Output of a DFT surrogate for possibly hypothetical materials

According to ML-r²SCAN+rVV10, FrBa3(CN2)(N3)F4 (P-42m) has a shear modulus of 15.2 GPa.
According to an ML model of the study of a defect (r²SCAN, against HSE06's band edges), La in an interstitial position in CoSb2-type IrN₂ (remark: further charges may be stable) has a defect's formation energy in mid-gap, under the growth that favours it of 8.67 eV.
According to ML-DFT (r2SCAN), glassy Si₀.₅₁Al₀.₄Ti₀.₀₉O₁.₈ (remark: a learned potential made the glass) has a formation energy of -3.00 eV/atom.
At the ML-DFT (r2SCAN) level, MgTi2Pd4V (R-3m) shows a plasma frequency of 2.64 eV.